According to ML-r²SCAN, Ca1 S4 Sr3 (No. 2) has a hole eff. mass of 0.98 m_0.
At the ML-r²SCAN level, Bi1 Ge1 In1 O5 (No. 15) shows a hole eff. mass of 1.98 m_0.
At the ML-r²SCAN level, Ga2 Mg2 O5 (No. 33) shows a hole eff. mass of 5.6 m_0.
At the ML-r2SCAN+rVV10 level, Na1 P2 S6 Sb1 (No. 160) shows a hole eff. mass of 1.90 m_0.
According to ML-r2SCAN+rVV10, Ca4ZrTi3Zn2O14 (P-1) has a hole eff. mass of 2.44 m_0.
At the ML-r²SCAN level, B5 C7 N4 Rb1 (No. 156) shows a hole eff. mass of 0.54 m_0.
At the ML-r²SCAN level, Ga2 La2 Mg1 O13 Po3 (No. 15) shows a hole eff. mass of 3.08 m_0.
At the ML-r2SCAN+rVV10 level, C14H18BrNO4S (No. 4) shows a hole eff. mass of 11.7 m_0.
At the ML-r²SCAN level, Fe1 H6 Na4 (No. 167) shows a hole eff. mass of 26.4 m_0.
According to ML-r²SCAN, AuHf7O16 (C2/m) has a hole eff. mass of 4.9 m_0.
According to ML-r²SCAN, PbMnGeO6 (P-31c) has a hole eff. mass of 4.4 m_0.
At the ML-r²SCAN level, ScTiNbO6 (P42nm) shows a hole eff. mass of 1.90 m_0.
At the ML-r2SCAN+rVV10 level, B2 Br2 H12 N20 (No. 14) shows a hole eff. mass of 10.6 m_0.
According to ML-r²SCAN, As1 Au1 Si1 (No. 198) has a hole eff. mass of 0.224 m_0.
At the ML-HSE06 with spin-orbit coupling where it matters, averaged at 300 K, over all directions level, Cd4 Hg1 Se5 (No. 160) shows an average hole effective mass (HSE06) of 0.75 m_0.
According to ML-r²SCAN, N9 O1 Si5 Y3 (No. 25) has a hole eff. mass of 1.45 m_0.
According to ML-r²SCAN, Bi2 Ca2 Lu1 O12 Ra2 Y1 (No. 14) has a hole eff. mass of 3.6 m_0.
At the ML-r2SCAN+rVV10 level, Cl5 H11 N6 O1 Zr1 (No. 2) shows a hole eff. mass of 9.5 m_0.
At the ML-r2SCAN+rVV10, averaged at 300 K level, As3 Be2 Ge2 P1 (No. 5) shows a ⟨mh*⟩ of 0.32 m_0.
At the ML-r2SCAN+rVV10, averaged at 300 K level, Bi1 Cu1 O1 S1 (No. 129) shows a ⟨mh*⟩ of 1.12 m_0.
According to ML-r2SCAN+U, Mn7 O8 Sr1 (No. 4) has a hole eff. mass of 5.7 m_0.
According to ML-r2SCAN+rVV10, averaged at 300 K, C8H4KNO2 (No. 7) has a ⟨mh*⟩ of 7.0 m_0.
According to ML-r²SCAN, Bi1 Cl8 Sb1 (No. 14) has a hole eff. mass of 8.3 m_0.
At the ML-r2SCAN+rVV10 level, F11 Kr3 Sb1 (No. 2) shows a hole eff. mass of 15.0 m_0.
According to ML-r²SCAN, ScO(OH) (P21/m) has a hole eff. mass of 1.90 m_0.
According to ML-r²SCAN, Y2TiMnTl2S7 (R3) has a hole eff. mass of 1.81 m_0.
At the ML-r²SCAN level, Ag1 Gd1 O12 P4 (No. 14) shows a hole eff. mass of 30.7 m_0.
At the ML-r2SCAN+rVV10 level, C12H12GdNaO12 (C2221) shows a hole eff. mass of 3.22 m_0.
At the ML-r2SCAN+U, averaged at 300 K level, Bi2 Cu1 Mn1 O6 (No. 15) shows a ⟨mh*⟩ of 2.48 m_0.
At the ML-r2SCAN+rVV10 level, BeSc6Br10 (P-1) shows a hole eff. mass of 4.0 m_0.
According to ML-r2SCAN+rVV10, O44 Si3 Ta4 Ti9 V4 (No. 2) has a hole eff. mass of 7.2 m_0.
According to ML-r2SCAN+U, Fe4 La3 O12 Sm1 (No. 144) has a hole eff. mass of 1.79 m_0.